Estimates from a network trained on simulations (not first-principles results)

YMnZn2CrIr [P63/mmc] | ML-r2SCAN+rVV10 | estimated band gap Eg 0.00 eV
NO2F [Cmcm] | ML-r2SCAN+rVV10 | estimated band gap Eg 4.70 eV